Machine-learning estimates for materials that may not exist

ML-DFT-HSE06 run on TlVTeO5 [P-1] finished: estimated spin-orbit-corrected direct band-gap energy = 3.73 eV
ML-r2SCAN+rVV10 run on K2PbHgCl6 [R-3] finished: estimated spin-orbit-corrected direct band-gap energy = 2.76 eV
ML-r2SCAN+rVV10 run on Na2Sc2ThTe6 [C2/m] finished: estimated spin-orbit-corrected direct band-gap energy = 1.34 eV
ML-r2SCAN+rVV10 run on Lu3BiS6 [Cmc2_1] finished: estimated spin-orbit-corrected direct band-gap energy = 1.46 eV
ML-DFT-r2SCAN run on NbSb3(PO4)6 [R3] finished: estimated spin-orbit-corrected direct band-gap energy = 1.85 eV
ML-DFT-HSE06 run on Au2ZrO3 [P2_1/m] finished: estimated spin-orbit-corrected direct band-gap energy = 1.47 eV
ML-DFT-HSE06 run on Fr2AgLaCl6 [Fm-3m] finished: estimated spin-orbit-corrected direct band-gap energy = 5.42 eV
ML-DFT-r2SCAN run on SrBaAl4O8 [Imm2] finished: estimated spin-orbit-corrected direct band-gap energy = 5.18 eV
ML-DFT-HSE06 run on YBiSe3 [Cmc2_1] finished: estimated spin-orbit-corrected direct band-gap energy = 1.31 eV
ML-DFT-HSE06 run on CuSbSe2 [Cm] finished: estimated spin-orbit-corrected direct band-gap energy = 0.82 eV
ML-DFT-HSE06 run on BaAl4As2O12 [I4/m] finished: estimated spin-orbit-corrected direct band-gap energy = 5.93 eV
ML-r2SCAN+rVV10 run on HfS2O8 [P-31c] finished: estimated spin-orbit-corrected direct band-gap energy = 4.98 eV
ML-DFT-HSE06 run on Rb2TeCl2Br4 [I4/m] finished: estimated spin-orbit-corrected direct band-gap energy = 3.02 eV
ML-DFT-HSE06 run on Sr2YAsO6 [P2_1/c] finished: estimated spin-orbit-corrected direct band-gap energy = 5.80 eV
ML-DFT-HSE06 run on C14H20ClIrB2S [P-1] finished: estimated spin-orbit-corrected direct band-gap energy = 3.22 eV
ML-r2SCAN+rVV10 run on C18H26F12HgN2P2S2 [P-1] finished: estimated spin-orbit-corrected direct band-gap energy = 2.93 eV
ML-r2SCAN+rVV10 run on Rb2CaHgSb2 [Pmc2_1] finished: estimated spin-orbit-corrected direct band-gap energy = 0.41 eV
ML-DFT-HSE06 run on Bi2Sn3Se6 [R-3m] finished: estimated spin-orbit-corrected direct band-gap energy = 0.07 eV
ML-r2SCAN+rVV10 run on B21H15BiO6 [R3] finished: estimated spin-orbit-corrected direct band-gap energy = 2.61 eV
ML-DFT-r2SCAN run on Ag2GaAlS4 [I-4] finished: estimated spin-orbit-corrected direct band-gap energy = 2.04 eV
ML-r2SCAN+rVV10 run on BaSr2Sb2KrF18 [Imma] finished: estimated spin-orbit-corrected direct band-gap energy = 3.77 eV
ML-DFT-r2SCAN run on AuRu(SO4)2 [P2_12_12_1] finished: estimated spin-orbit-corrected direct band-gap energy = 0.82 eV
ML-DFT-HSE06 run on Al31RuO48 [R32] finished: estimated spin-orbit-corrected direct band-gap energy = 2.92 eV
ML-r2SCAN+rVV10 run on C2H3InN3O4Re [P-1] finished: estimated spin-orbit-corrected direct band-gap energy = 3.91 eV